Estimates from a network trained on simulations for known or invented materials:

crystal & space group & method & remark & result \\
\hline
In9Au4Fe3Ta2 & #191 & ML-r²SCAN & - & estimated band gap 0.00 eV \\
amorphous Si24Ge15Te61 & - & ML-r²SCAN+D3 & a learned potential made the glass & formation energy 0.04 eV/atom \\